Machine-learning estimates, not calculations

Crystal, System, Method, Defect-pair binding energy for Sc_Ga(0) + Mn_i(+3) → Sc_Ga–Mn_i(+3) [eV]
monoclinic Ga2O3, Sc_Ga-Mn_i pair, ML-HSE06, 0.03